Surrogate-model predictions

| Compound | Symmetry | System | Method | Result |
|---|---|---|---|---|
| C | Fd-3m | interstitial Ag atom in the +1 charge state, diamond-cubic | ML-r2SCAN | long-range migration barrier 2.28 eV |
| Al2O3 | R-3c | As in interstitial configuration, q = +3, corundum | ML-estimated r2SCAN | migration enthalpy 3.05 eV |